Bi2 Ca1 Rh2 Se8 Sr1 (Fd3̄m, #227) / ML-r2SCAN and HSE06 / low-frequency dielectric constant: 21.9